Values estimated by a neural network for materials that may not exist (not first-principles results):

We ran ML-r²SCAN+U on GaNiF6 in R-3 (remark: without LO-TO splitting) and found that its maximum zone-center phonon frequency (no LO-TO splitting) is 622 cm⁻¹.